Wherever a method is named below, the value is a machine-learned estimate of what it would give, not a calculation or measurement. Some random noise has been added.

The value we adopt for the estimated HSE06 complex binding energy (sum of the two neutral formation energies minus that of the neutral pair) of Ge (Fd-3m) containing the Hf interstitial and an extra Cr atom between lattice sites as nearest neighbours is 1.8 eV.
Note on an overlayer of In(101) on Al-ended LiAlO2(101) (γ-LiAlO2 structure) with 3.6e14 H atoms per square centimetre at the buried interface (remark: this method failed a lab check: a work of adhesion's change between two substrates): impurity-modified work of separation with estimated r2SCAN+rVV10 is 0.9 J/m².
Entry for SiGe containing Pd occupying one Ge site and an extra B atom between lattice sites as nearest neighbours: estimated HSE06 neutral-state binding energy = about 3.2 eV.
Turning to Cl occupying one O site in the first coordination shell of Fe at an interstitial site in LaAlO3, the estimated HSE06 pair binding strength (energy by which the neutral pair lies below its separate neutral constituents) amounts to 0.33 eV.
For reference, the estimated r2SCAN interfacial segregation energy (energy at the preferred interface site, taking the semiconductor interior as zero) for the Cr_i defect at the interface of Si(110) with an overlayer of YCu5 (relaxed from COD 2106139) (remark: an idealized interface) is -1.8 eV.
Estimated r2SCAN puts the interface segregation energy (referenced to the dopant inside the semiconductor, negative if the best interface site attracts it) for the Ta interstitial at the SiGe(001) face beneath a layer of Re (remark: an idealized interface) at -2.9 eV.
The table lists the estimated r2SCAN interfacial segregation energy (energy at the preferred interface site, taking the semiconductor interior as zero) for an interstitial Sc atom at the NbRh3/Si(001) interface (remark: an idealized interface) as -2.9 eV.
The neutral-pair binding energy for one Sr atom in place of a host Hf atom immediately neighbouring the Nb_Hf substitutional defect in polar orthorhombic HfO2, according to estimated HSE06, is about 5.05 eV.
Result for Si (Fd-3m) containing Zn at an interstitial site attached to a single In3V defect (remark: all defects neutral), estimated HSE06 level, interstitial trapping energy: 2.5 eV.
